{"formula": "Ti5B6Pd5Pt", "sg": "P-6m2", "xc": "ML-r²SCAN", "plasma frequency [eV]": 2.76}
{"formula": "ScNb6GaRu2Pt6", "sg": "Cmcm", "xc": "ML-r²SCAN", "plasma frequency [eV]": 3.50}
{"formula": "YAu4Ti2", "sg": "I4/mmm", "xc": "ML-r²SCAN", "plasma frequency [eV]": 2.99}
{"formula": "Ba2Pd2Ge", "sg": "Fdd2", "xc": "ML-r²SCAN", "plasma frequency [eV]": 0.81}
{"formula": "Y6Sc3Ni10Ag4Pt6", "sg": "F-43m", "xc": "ML-r²SCAN", "plasma frequency [eV]": 2.39}
{"formula": "Ti11IrPd6", "sg": "Cm", "xc": "ML-r²SCAN", "plasma frequency [eV]": 2.42}
{"formula": "Sr5Au2Ga", "sg": "I4/mcm", "xc": "ML-r²SCAN", "plasma frequency [eV]": 2.06}
{"formula": "Y2Ir2Al3", "sg": "C2/m", "xc": "ML-r²SCAN", "plasma frequency [eV]": 3.83}
{"formula": "Sr3Ag4", "sg": "Immm", "xc": "ML-r²SCAN", "plasma frequency [eV]": 4.19}
{"formula": "Ba10Ti3Zn4Ga3Ni3", "sg": "P-3m1", "xc": "ML-r²SCAN", "plasma frequency [eV]": 1.64}
{"formula": "Cu3Si3B2", "sg": "P1", "xc": "ML-r²SCAN", "plasma frequency [eV]": 3.36}
{"formula": "Ca3HfZr10Zn10", "sg": "P-43m", "xc": "ML-r²SCAN", "plasma frequency [eV]": 1.87}
{"formula": "Mg4PdCo3", "sg": "Pmm2", "xc": "ML-r²SCAN", "plasma frequency [eV]": 3.75}
{"formula": "Ru3Ga2Sn", "sg": "P4/mmm", "xc": "ML-r²SCAN", "plasma frequency [eV]": 6.33}
{"formula": "HoAuPb", "sg": "R3m", "xc": "ML-r²SCAN", "plasma frequency [eV]": 1.24}
{"formula": "Os5Mo3C4", "sg": "Fm-3m", "xc": "ML-r2SCAN, from the Fermi surface", "mean plasma frequency [eV]": 4.51}